Estimates, from a fitted model

Columns: ML-estimated v_L [m/s]; ML-estimated total thermal conductivity [W/(m K)]
Hg3 Li2 Se8 Sn2 2800 0.79